Estimates for ideal, clean interfaces

Mo(110) on B-ended TaB2(0001) (aluminium diboride structure) / estimated r²SCAN+rVV10 (remark: this method has passed no lab check, and failed one on pairs that react) / work of separation: 4.75 J/m^2
Pt(111)/Al-terminated V2AlC(0001) (211 MAX structure) / estimated r²SCAN+rVV10 (remark: this method has passed no lab check, and failed one on pairs that react) / work of separation: 5.12 J/m^2
film of Pt3Ge2(100) (Pnma) on W(111) (Im-3m) / estimated r²SCAN+rVV10 / work of separation: 4.58 J/m^2
film of PbS(110) (Fm-3m) on Cs2TeCl6(110) (Fm-3m) / estimated r²SCAN+rVV10 / work of separation: 0.28 J/m^2
film of Ni2B(101) (I4/mcm) on CuSe2(001) (Pnnm) / estimated r²SCAN+rVV10 / work of separation: 2.41 J/m^2
Fm-3m HoS(100) on P42/mnm TaO2(110) / estimated r²SCAN+rVV10 / work of separation: 1.69 J/m^2
Im-3m Cr(110) on Im-3m Ta(100) / estimated r²SCAN+rVV10 / work of separation: 3.78 J/m^2
film of TiW(100) (Fd-3m) [bcc (100)] on LaZn5(0001) (P6/mmm) / estimated r²SCAN+rVV10 / work of separation: 3.36 J/m^2
film of PtS2(0001) (P-3m1) on Ge(111) (Fd-3m) / estimated r²SCAN+rVV10 / work of separation: 0.68 J/m^2
film of V3Sb(100) (Pm-3n) on CaO(100) (Fm-3m) / estimated r²SCAN+rVV10 (remark: this method failed a lab check: work of separation) / work of separation: 1.77 J/m^2
Zn(0001)/V2C(110) (ζ-Fe2N structure) / estimated r²SCAN+rVV10 (remark: this method has passed no lab check, and failed one on pairs that react) / work of separation: 3.14 J/m^2
P63/mmc Mo2GaC(0001) on P63/mmc Be(0001) / estimated r²SCAN+rVV10 / work of separation: 4.93 J/m^2
I4/mmm NbPd3(001) on I4/mcm Cr5B3(001) / estimated r²SCAN+rVV10 / work of separation: 5.92 J/m^2
Pnma PtSi(100) on Cmcm KCuO2(010) / estimated r²SCAN+rVV10 (remark: this method failed a lab check: work of separation) / work of separation: 0.44 J/m^2
film of HoTe(100) (Fm-3m) on YB12(100) (Fm-3m) / estimated r²SCAN+rVV10 / work of separation: 1.74 J/m^2
C2/m NbTe2(20-1) on Fm-3m Ni(110) / estimated r²SCAN+rVV10 / work of separation: 1.78 J/m^2